ML estimates

cubic C(110) on a cubic CdSe(110) substrate, lattice match 2 / ML-r²SCAN+rVV10 (remark: this method failed a lab check) / work of separation: 1.17 J m⁻²